Estimates from a network trained on simulations:

ML-DFT-r2SCAN run on W4MnSi2 (space group Cmme) finished: hyperbolic spectral bandwidth Δ(ħω) = 0.000 eV
ML-DFT-r2SCAN run on MgNi₃Au₂ (space group Cmmm) finished: hyperbolic spectral bandwidth Δ(ħω) = 0.000 eV
ML-DFT-r2SCAN run on Sr2PtPdAl4 (space group Amm2) finished: hyperbolic spectral bandwidth Δ(ħω) = 0.000 eV
ML-r2SCAN+rVV10 run on La₅IrAu₂ (space group C2/m) finished: hyperbolic spectral bandwidth Δ(ħω) = 0.000 eV